These calculated values have been blurred a little, so none is exact

monoclinic ZrO2 [P21/c], C on O's site next to interstitial F by approximate hybrid DFT (HSE06) (remark: C_O–F_i(-1) can rearrange into a lower defect; the host may rearrange around C_O–F_i(-1); C_O–F_i can rearrange into a lower defect; F_i can rearrange into a lower defect) → binding energy (positive if they attract) (C_O(0) + F_i(-1) → C_O–F_i(-1)) 1.23 eV
diamond cubic Si [Fd-3m], Ge on Si's site next to Sn on Si's site by approximate hybrid DFT (HSE06) → binding energy (positive if they attract) (Ge_Si(0) + Sn_Si(0) → Ge_Si–Sn_Si(0)) 0.07 eV
monoclinic gallium sesquioxide, complex formed by a beryllium dopant on a gallium site and a vacant oxygen site by approximate hybrid DFT (HSE06) → binding energy (positive if they attract) (Be_Ga(-1) + v_O(+2) → Be_Ga–v_O(+1)) 1.62 eV
2H-MoS2 [P63/mmc], Ti on Mo's site next to a vacancy of S by approximate hybrid DFT (HSE06) → binding energy (positive if they attract) (Ti_Mo(-2) + v_S(0) → Ti_Mo–v_S(-2)) 0.28 eV
hexagonal lanthanum sesquioxide [No. 164], complex formed by a silicon dopant on a lanthanum site and a native oxygen interstitial by approximate hybrid DFT (HSE06) → binding energy (positive if they attract) (Si_La(+1) + O_i(+1) → Si_La–O_i(+2)) 0.22 eV
zinc blende boron monoarsenide, complex formed by a carbon dopant on an arsenic site and a vacant boron site by approximate hybrid DFT (HSE06) → binding energy (positive if they attract) (C_As(-1) + v_B(-2) → C_As–v_B(-3)) -0.32 eV
alpha-calcium difluoride, complex formed by a lanthanum dopant on a calcium site and a vacant calcium site by approximate hybrid DFT (HSE06) (remark: the host may rearrange around La_Ca–v_Ca(+1); the host may rearrange around v_Ca(0)) → binding energy (positive if they attract) (La_Ca(+1) + v_Ca(0) → La_Ca–v_Ca(+1)) 0.13 eV
4H-carborundum [No. 186], complex formed by a phosphorus dopant on a silicon site and hydrogen in an interstitial position by approximate hybrid DFT (HSE06) → binding energy (positive if they attract) (between neutral defects) 1.96 eV
c-boron nitride, complex formed by a vacant boron site and a vacant nitrogen site by approximate hybrid DFT (HSE06) (remark: v_N can rearrange into a lower defect) → binding energy (positive if they attract) (between neutral defects) 5.22 eV
beta-trisilicon tetranitride, complex formed by a titanium dopant on a silicon site and a vacant silicon site by approximate hybrid DFT (HSE06) (remark: Ti_Si–v_Si(0) can rearrange into a lower defect; the host may rearrange around Ti_Si–v_Si(0); Ti_Si–v_Si can rearrange into a lower defect; v_Si can rearrange into a lower defect) → binding energy (positive if they attract) (between neutral defects) 0.24 eV
zircon-type hafnium(IV) silicate, complex formed by a vacant oxygen site and hydrogen in an interstitial position by approximate hybrid DFT (HSE06) (remark: the atom fills the vacancy) → binding energy (positive if they attract) (v_O(0) + H_i(+1) → v_O–H_i(+1)) 1.98 eV
α-aluminum(III) oxide, complex formed by a chlorine dopant on an oxygen site and a zinc dopant on an aluminum site by approximate hybrid DFT (HSE06) → binding energy (positive if they attract) (Cl_O(+1) + Zn_Al(0) → Cl_O–Zn_Al(+1)) 0.67 eV
zinc blende indium monophosphide, complex formed by a cadmium dopant on an indium site and a sulfur dopant on a phosphorus site by approximate hybrid DFT (HSE06) → binding energy (positive if they attract) (between neutral defects) 1.44 eV
2H-aluminium nitride, complex formed by a carbon dopant on a nitrogen site and a lithium dopant on an aluminum site by approximate hybrid DFT (HSE06) (remark: C_N–Li_Al(+3) can rearrange into a lower defect; C_N–Li_Al can rearrange into a lower defect) → binding energy (positive if they attract) (C_N(+1) + Li_Al(+1) + h⁺ → C_N–Li_Al(+3)) 5.4 eV
wurtzite gallium mononitride, complex formed by a magnesium dopant on a gallium site and fluorine in an interstitial position by approximate hybrid DFT (HSE06) (remark: Mg_Ga–F_i can rearrange into a lower defect; F_i can rearrange into a lower defect) → binding energy (positive if they attract) (Mg_Ga(-1) + F_i(0) → Mg_Ga–F_i(-1)) 0.53 eV
rhombohedral lanthanum aluminium oxide, complex formed by a nitrogen dopant on an oxygen site and hydrogen in an interstitial position by approximate hybrid DFT (HSE06) (remark: the host may rearrange around N_O–H_i(+2)) → binding energy (positive if they attract) (N_O(+1) + H_i(+1) → N_O–H_i(+2)) 0.57 eV
monoclinic hafnium(IV) oxide, complex formed by a nitrogen dopant on an oxygen site and a tin dopant on a hafnium site by approximate hybrid DFT (HSE06) (remark: the host may rearrange around N_O–Sn_Hf(+5); N_O(+5) may not be converged) → binding energy (positive if they attract) (N_O(+5) + Sn_Hf(0) → N_O–Sn_Hf(+5)) 0.14 eV
2H-WS2 [P63/mmc], Mo on W's site next to N on S's site by approximate hybrid DFT (HSE06) → binding energy (positive if they attract) (Mo_W(0) + N_S(0) → Mo_W–N_S(0)) -0.16 eV
ordered Hf0.5Zr0.5O2 [No. 7], complex formed by a fluorine dopant on an oxygen site and a gallium dopant on a hafnium site, an ordered alloy by approximate hybrid DFT (HSE06) → binding energy (positive if they attract) (between neutral defects) 4.35 eV
zinc blende Si0.5Ge0.5, complex formed by a phosphorus dopant on a silicon site and a vacant silicon site, an ordered alloy by approximate hybrid DFT (HSE06) (remark: P_Si–v_Si(-3) can rearrange into a lower defect; P_Si–v_Si can rearrange into a lower defect; P_Si(+1) can rearrange into a lower defect) → binding energy (positive if they attract) (P_Si(+1) + v_Si(-3) + e⁻ → P_Si–v_Si(-3)) 0.73 eV
rutile TiO2 [P42/mnm], Mg on Ti's site next to a vacancy of O by approximate hybrid DFT (HSE06) (remark: sensitive to the host's soft mode; the host may rearrange around Mg_Ti–v_O(+2)) → binding energy (positive if they attract) (Fermi level at the host's own trapped hole's level) 0.77 eV
α-quartz silicon(IV) oxide, complex formed by a magnesium dopant on a silicon site and a sulfur dopant on an oxygen site by approximate hybrid DFT (HSE06) (remark: the host may rearrange around Mg_Si(0)) → binding energy (positive if they attract) (between neutral defects) 3.45 eV
zinc blende gallium monoarsenide, complex formed by a carbon dopant on an arsenic site and a silicon dopant on an arsenic site by approximate hybrid DFT (HSE06) → binding energy (positive if they attract) (C_As(-1) + Si_As(-1) → C_As–Si_As(-2)) -0.36 eV
bixbyite diindium trioxide, complex formed by hydrogen in an interstitial position and hydrogen in an interstitial position by approximate hybrid DFT (HSE06) → binding energy (positive if they attract) (between neutral defects) -0.05 eV
cubic yttrium sesquioxide, complex formed by a fluorine dopant on an oxygen site and a zirconium dopant on an yttrium site by approximate hybrid DFT (HSE06) → binding energy (positive if they attract) (F_O(0) + Zr_Y(+1) → F_O–Zr_Y(+1)) -0.02 eV
rutile SnO2 [P42/mnm], N on O's site next to Ta on Sn's site by approximate hybrid DFT (HSE06) → binding energy (positive if they attract) (between neutral defects) 0.71 eV
zircon (ZrSiO4), complex formed by an aluminum dopant on a silicon site and an yttrium dopant on a zirconium site by approximate hybrid DFT (HSE06) → binding energy (positive if they attract) (between neutral defects) 0.25 eV
α-quartz germanium(IV) oxide [No. 152], complex formed by a nitrogen dopant on an oxygen site and a silicon dopant on a germanium site by approximate hybrid DFT (HSE06) (remark: the host may rearrange around N_O–Si_Ge(+2); the host may rearrange around N_O(+2)) → binding energy (positive if they attract) (N_O(+2) + Si_Ge(0) → N_O–Si_Ge(+2)) -0.48 eV
tetragonal strontium titanium trioxide [No. 140], complex formed by a lanthanum dopant on a strontium site and hydrogen in an interstitial position by approximate hybrid DFT (HSE06) (remark: sensitive to the host's soft mode; the perfect host can distort, which the reference lacks) → binding energy (positive if they attract) (La_Sr(+1) + H_i(+1) → La_Sr–H_i(+2)) -0.32 eV